β-Ti, dilute solid solution of bismuth; ML-DFT (r2SCAN); solution energy relative to the elemental solute -0.63 eV
Hf3Cu4Sn2 [P-62m], (0001) surface; ML-DFT (r2SCAN); E_vac − EF 4.44 eV
Y21HoZnRh10 [P63mc]; ML-DFT (r2SCAN); ħω_p 1.37 eV
Na5Hf5As2Au3F30 [Fmmm]; ML-DFT (r2SCAN); formation enthalpy -3.15 eV per atom
amorphous Sb41Ge20Te27Se12; ML-r²SCAN+rVV10 (remark: a learned potential made the glass); formation energy per atom 0.04 eV per atom
Hf2NiSn3 [R-3m, #166]; ML-DFT-PBEsol; formation enthalpy -0.27 eV per atom
Ge/In0.9375Ga0.0625As0.5Sb0.5 heterostructure, pseudomorphic on InAs(001); ML-HSE06+SOC (remark: this method failed a lab check); VBO (Ge − In0.9375Ga0.0625As0.5Sb0.5) 0.28 eV
Ti2N on N-terminated diamond(001); ML-DFT (r2SCAN); interface energy per unit area 1.84 J/m2
Hg0.625Zn0.375S0.8125Te0.1875/Zn0.0625Cd0.5Mg0.4375S heterostructure, pseudomorphic on Si(110); ML-HSE06+SOC (remark: this method failed a lab check); VBO (Hg0.625Zn0.375S0.8125Te0.1875 − Zn0.0625Cd0.5Mg0.4375S) 1.28 eV
Ca2Pt2Ge [P4/mbm, #127]; ML-DFT (r2SCAN); modulus of rigidity (G) 31.1 GPa
TiGeTe [P4/nmm, #129]; ML-PBEsol+SOC; electrical resistivity at 300 K 26.6 μΩ-cm
Si5O(PO4)6 [R-3, #148], Al substituting for Si; ML-hybrid DFT (HSE06) (remark: further charges may be stable); (0/-) defect level above the top of the valence band 0.75 eV
HfMo2 on BP(110); ML-r²SCAN with HSE06 band edges (remark: this method failed a lab check); electron barrier height 1.13 eV
C14H19NO4 [P-1, #2]; ML-r²SCAN+rVV10; conduction-band effective mass 8.5 m₀
Si-B-Hf-O glass (cation ratio Si:B:Hf = 51:31:18); ML-r²SCAN with HSE06's shift (remark: a learned potential made the glass; this method failed a lab check); estimated optical band gap Eg from the Tauc plot 6.48 eV
Y2Ga2Ge3 [C2/m]; ML-r²SCAN, quasi-harmonic to first order; αV/3 at room temperature (r2SCAN) 12.7 ×10⁻⁶ K⁻¹
C4H4O5N [P-1, #2], H–N antisite pair, charge: 0; ML-DFT (r2SCAN); formation energy of a pair of neighbouring anti-site defects 1.33 eV
CaMg2 on AlGaN2(000-1); ML-DFT (r2SCAN); interface energy per unit area 0.43 J/m2
AgAsSeO6 [P312, #149]; ML-DFT (r2SCAN); high-frequency dielectric constant 4.34
Al-Ta-Ti-Nb-O glass (cation ratio Al:Ta:Ti:Nb = 48:18:17:17); ML-r²SCAN with HSE06's shift (remark: a learned potential made the glass; this method failed a lab check); estimated optical band gap Eg from the Tauc plot 4.33 eV
Fm-3m Pt (111)/P-3m1 Er2O2Se (0001) stack; ML-r²SCAN+rVV10 (remark: this method failed a lab check); separation work 1.56 J/m2
C9H11N3O2S [Cc, #9]; ML-r²SCAN+D4; κL (avg., isotopically pure, 300 K, r2SCAN-BTE) 1.35 W/(m·K)
a-SiO2/a-HfO2 (Mo oxide layer, 10.9×10¹⁴ cations cm⁻²); ML-DFT (r2SCAN) (remark: a learned potential made the glass; this method failed a lab check; the HfO2 is largely crystalline); ΔVth -0.245 V
AgNb0.25Ta0.75O3/K0.5Na0.5Ta0.25Nb0.75O3 heterostructure, pseudomorphic on SrTiO3(001); an ML model of a dielectric-dependent hybrid+SOC (remark: this method failed a lab check); CBO (K0.5Na0.5Ta0.25Nb0.75O3 − AgTa0.75Nb0.25O3) -0.34 eV
a-Lu0.6Y0.4O1.29N0.14/Si gate stack; ML-r²SCAN with hybrid band edges (remark: a learned potential made the glass; this method failed a lab check); ΔEc (Lu0.6Y0.4O1.29N0.14 minus Si) 1.53 eV
CaMg4O6 [P2/m, #10]; ML-r²SCAN+U; modulus of rigidity (G) 80 GPa
Ra2BaPoO6 [P-1]; ML-DFT (r2SCAN); formation enthalpy -2.19 eV per atom
HoSiF7 [P21/c, #14]; ML-r²SCAN0 (remark: without LO-TO splitting); highest phonon wavenumber at q = 0 (without LO–TO splitting) 825 cm^-1
Pm-3m AuZn(100) on F-43m NbFeSb(100); ML-r²SCAN+rVV10 (remark: this method failed a lab check); separation work 2.80 J/m2
Ba4HfO6 [R-3c, #167], O vacancy migration, ion charge: -2, path: the easiest; ML-r²SCAN on a learned potential's paths; Em 0.56 eV
ML Bi2Te3/HfN (100); ML-r²SCAN+rVV10 with HSE06 band edges (remark: this method failed a lab check); electron barrier height -0.89 eV
In3RhS6 [Fdd2, #43]; ML-DFT (r2SCAN); modulus of rigidity (G) 26.4 GPa